V3Ta2 in No. 127 by ML-r2SCAN meta-GGA => mean linear thermal expansion at 300 K 6.9 ppm/K
Sc5S4 in I4/m by ML-r2SCAN meta-GGA => mean linear thermal expansion at 300 K 11.4 ppm/K
YCu2Sb2 in I4/mmm by ML-r²SCAN, quasi-harmonic to first order => mean linear thermal expansion at 300 K by r2SCAN 19.0 10⁻⁶/K
Pa2GeO6 in No. 9 by ML-r2SCAN meta-GGA => mean linear thermal expansion at 300 K 6.0 ppm/K
BaGa2Se4 in No. 66 by ML-r²SCAN+rVV10, quasi-harmonic to first order => mean linear thermal expansion at 300 K by r2SCAN 13.0 10⁻⁶/K
Th2ZrNbAl2 in No. 71 by ML-r²SCAN, quasi-harmonic to first order => mean linear thermal expansion at 300 K by r2SCAN 7.9 10⁻⁶/K
Mg6Cu16Ir7 in No. 225 by ML-r²SCAN, quasi-harmonic to first order => mean linear thermal expansion at 300 K by r2SCAN 11.5 10⁻⁶/K
ZnCO3 in R-3c by ML-r²SCAN+U => mean linear thermal expansion at 300 K 10.6 ppm/K
Mn4SbTe2As in No. 187 by ML-r²SCAN, quasi-harmonic to first order => mean linear thermal expansion at 300 K by r2SCAN 16.3 10⁻⁶/K
Ba3DyNi8Ge8 in No. 139 by ML-r²SCAN, quasi-harmonic to first order => mean linear thermal expansion at 300 K by r2SCAN 15.0 10⁻⁶/K
V7Ga8PO32 in No. 8 by ML-r²SCAN, quasi-harmonic to first order => mean linear thermal expansion at 300 K by r2SCAN 5.9 10⁻⁶/K
Ba2CdSe3 in No. 62 by ML-r²SCAN+rVV10 => mean linear thermal expansion at 300 K 14.8 ppm/K
Hf3TiAl3 in No. 183 by ML-r²SCAN, quasi-harmonic to first order => mean linear thermal expansion at 300 K by r2SCAN 7.9 10⁻⁶/K
2H delafossite AlAgO2 by ML-r²SCAN, quasi-harmonic to first order => mean linear thermal expansion at 300 K by r2SCAN 7.2 10⁻⁶/K
Cu7NiGe16 in Fm-3m by ML-r²SCAN, quasi-harmonic to first order => mean linear thermal expansion at 300 K by r2SCAN 16.4 10⁻⁶/K
Zr3Cr3Al2 in Ia-3d by ML-r²SCAN, quasi-harmonic to first order => mean linear thermal expansion at 300 K by r2SCAN 9.8 10⁻⁶/K
LaVO4 in No. 63 by ML-r2SCAN meta-GGA => mean linear thermal expansion at 300 K 3.9 ppm/K
Mn3RuGaSb5 in P63mc by ML-r²SCAN, quasi-harmonic to first order => mean linear thermal expansion at 300 K by r2SCAN 11.6 10⁻⁶/K
La2MnCrSi5 in No. 87 by ML-r²SCAN, quasi-harmonic to first order => mean linear thermal expansion at 300 K by r2SCAN 12.4 10⁻⁶/K
Ca3CdO4 in No. 31 by ML-r2SCAN meta-GGA => mean linear thermal expansion at 300 K 6.2 ppm/K
ordered In2Se1.5S1.5 in No. 109 by ML-r2SCAN meta-GGA => mean linear thermal expansion at 300 K 9.0 ppm/K
AlV2Sb6 in R32 by ML-r2SCAN meta-GGA => mean linear thermal expansion at 300 K 11.5 ppm/K
Co3Pt in No. 223 by ML-r²SCAN, quasi-harmonic to first order => mean linear thermal expansion at 300 K by r2SCAN 11.3 10⁻⁶/K
Ta4Be3Cd9Sb2S32 in P1 by ML-r²SCAN, quasi-harmonic to first order => mean linear thermal expansion at 300 K by r2SCAN 8.9 10⁻⁶/K